Estimated by a model fitted to DFT

Compound  Space group  System  Method  Result
silicon-I  -  Crᵢ–Hᵢ pair  ML-predicted HSE  pair binding energy (EF at midgap, energy cost of separating the pair) 1.16 eV
SiO2  P3221  vanadium migration by the interstitial mechanism, α-quartz, charge 0  ML-estimated r²SCAN  migration barrier 0.51 eV